Surrogate-model predictions

Compound; Symmetry; System; Functional; Result
CaF2; Fm-3m; As on Ca's site next to interstitial Co; ML-estimated HSE06; binding energy (positive if they attract) (As_Ca(+1) + Co_i(+2) → As_Ca–Co_i(+3)) -0.13 eV
beta-Si3N4; P63/m; Ag on Si's site next to Na on Si's site; estimated HSE06; binding energy (positive if they attract) (Ag_Si(-2) + Na_Si(-2) → Ag_Si–Na_Si(-4)) -0.84 eV
cubic gallium monoarsenide; -; (La_{Ga}–Na_{Ga}) defect complex; surrogate HSE06; binding energy (positive if they attract) (La_Ga(0) + Na_Ga(-1) → La_Ga–Na_Ga(-1)) 0.15 eV
diamond cubic Si; Fd-3m; vacancy of Si next to interstitial vanadium (V, which isn't a vacancy); ML-estimated HSE06; binding energy (positive if they attract) (v_Si(-1) + vanadium_i(0) → v_Si–vanadium_i(-1)) 3.01 eV
4H-carborundum; -; (Mg_{Si}–Si_{C}) defect complex; estimated HSE06; binding energy (positive if they attract) (Mg_Si(-1) + Si_C(0) → Mg_Si–Si_C(-1)) 0.72 eV
HfO2 (hafnium(IV) oxide); Pca21, No. 29; (Li_{Hf}–Ta_{Hf}) defect complex; ML-HSE06; binding energy (positive if they attract) (between neutral defects) 4 eV
2H-tungsten(IV) selenide; -; (Nb_{W}–Ta_{W}) defect complex; estimated HSE06; binding energy (positive if they attract) (between neutral defects) -0.2 eV
beta-gallium sesquioxide; -; (Mn_{Ga}–Zn_{Ga}) defect complex; surrogate HSE06; binding energy (positive if they attract) (Fermi level at mid-gap) 0.18 eV